Machine-learning estimates, not calculations

We ran ML-predicted HSE06 on the F_O-N_i complex in α-Al2O3 (R-3c) (remark: shallow levels aren't counted) and found that its (+3/+2) level measured from the valence band maximum is 1.09 eV.
We ran estimated HSE06 on a Sn atom occupying a Hf site beside Be substituting for Hf in monoclinic HfO2 (remark: shallow levels aren't counted) and found that its transition level for +2/+1 relative to the VBM is 0.24 eV.
We ran ML-HSE06 on the nearest-neighbour configuration of Cd occupying one Zr site and the Ag-on-Zr substitution in monoclinic ZrO2 (remark: shallow levels aren't counted) and found that its +2/+1 level, VBM-referenced is 0.12 eV.
We ran estimated HSE06 on a complex of substitutional Ga on the Si sublattice and Hf substituting for Si in 4H-SiC (P63mc) (remark: shallow levels aren't counted) and found that its transition level above valence band (0/-1) is 0.26 eV.
When a single Cr interstitial immediately neighbouring the W-on-Hf substitution in HfZrO4 (Pc) (an ordered alloy) is calculated with ML-estimated HSE06 (remark: shallow levels aren't counted), the energy of the +1/0 transition above the valence band top is 3.72 eV.
When the nearest-neighbour pair of the Ni interstitial and the Si interstitial in silicon is calculated with ML-predicted HSE06 (remark: shallow levels aren't counted), the +2/0 charge-state transition energy above the VBM is 0.49 eV.